Estimated by a model fitted to DFT

HfO2 (P21/c), P in interstitial configuration carrying total charge +3, monoclinic
functional: surrogate HSE06
activation energy for migration: 2.58 eV